ML estimates for real and hypothetical materials.

With ML-r2SCAN+rVV10, we obtain for BeLiP (P-1) a hole effective mass of 0.6 m₀. With ML-r2SCAN+rVV10, we obtain for K2Bi2SnS6 (P213) a hole effective mass of 2.8 m₀. Calculations on C2H8I3CuN (P-1) with ML-r2SCAN+rVV10 yield a hole effective mass of 4 m₀. Calculations on As4Au2Ba (Fddd) with ML-r2SCAN+rVV10 yield a hole effective mass of 0.4 m₀. With ML-DFT-r2SCAN, we obtain for Sr3Ga3HO8 (Cmc21) a hole effective mass of 10 m₀. Calculations on Rb6Cr2O7 (P21/c) with ML-r2SCAN+U yield a hole effective mass of 26 m₀. Calculations on Cr2MnP6S24V3 (P1) with ML-r2SCAN+U yield a hole effective mass of 9 m₀. Calculations on H3O4SeSi7Zn (Pna21) with ML-r2SCAN+rVV10 yield a hole effective mass of 1.5 m₀. With ML-DFT-r2SCAN, we obtain for Gd3Ga5O12 (gadolinium gallium garnet) (Ia-3d) a hole effective mass of 6 m₀. Calculations on SrAgCuSiSe4 (I-4) with ML-r2SCAN+rVV10 yield a hole effective mass of 0.6 m₀. With ML-DFT-r2SCAN, we obtain for AcNaOTe (P4/nmm) a hole effective mass of 0.8 m₀. Calculations on Sb4Se3Te3 (R3m) with ML-r2SCAN+rVV10 yield a hole effective mass of 0.24 m₀.